Approximate values: calculated results with some random noise added.

The entry for the C–vacancy pair moving on the N sublattice in AlN (aluminum nitride) (doubly positive) records the approximate r2SCAN E_mig within the (0 0 1) plane as 3.28 eV.
Property: ΔEm for 3D migration; system: interstitial Si diffusion in CdTe (cadmium telluride) (net charge 0); approximate r2SCAN value: 0.9 eV.
If approximate r2SCAN is used for interstitial Ru diffusion in CdTe (cadmium telluride) (doubly positive, unpaired electrons: 4) (remark: The search reached its limit of time before it had tried every likely hop, so a lower path is likelier than usual), the resulting ΔEm for 3D migration is about 0.7 eV.
The predicted Em along [0 0 1] for Br migration by the interstitial mechanism in HfSiO4 (I41/amd, zircon-type, charge -1) (remark: In r2SCAN a form with the displaced host atom further from the guest, or the host further rearranged, lies up to 1.1 eV below the lowest compact form), using approximate r2SCAN, is 0.22 eV.
When interstitial As diffusion in bixbyite scandia (#206, net charge +5) (remark: r2SCAN's barrier changed by -0.57 eV from the smaller supercell to the larger, so it may not be converged in the cell's size) is treated with approximate r2SCAN, the ΔEm for 3D migration is about 1.9 eV.
Method: approximate r2SCAN; property: ΔEm for 3D migration; structure: the Ru–vacancy pair moving on the Rh sublattice in Rh (rhodium metal); value: 2.58 eV.
Q: What is the approximate HSE06 ΔEm for 3D migration for interstitial Mn diffusion in 3C-silicon carbide (#216, singly positive) (remark: At the highest saddle the closed shell isn't the lowest electronic state; If the spin changes on the way, to 4 unpaired electrons, the barrier in r2SCAN could be as low as 2.45 eV; If the spin changes on the way, to 4 unpaired electrons, the barrier in HSE06 could be as low as 2.24 eV; If the spin changes on the way, to 2 unpaired electrons, the barrier in r2SCAN in the smaller cell could be as low as 3.25 eV)? A: about 3.8 eV.
According to approximate r2SCAN, the ΔEm for 3D migration for the Ta–vacancy pair moving on the Nb sublattice in Nb (niobium) equals about 0.8 eV.
With approximate HSE06, the E_mig within the (0 0 1) plane for Sb migration by the interstitial mechanism in GaN (P63mc, wurtzite, charge +3) (remark: In r2SCAN another form that isn't compact lies up to 0.1 eV below the one that the barrier counts from) is 1.69 eV.
The approximate HSE06 ΔEm for 3D migration for interstitial Na diffusion in bixbyite scandia (#206, singly positive) is about 1.39 eV.
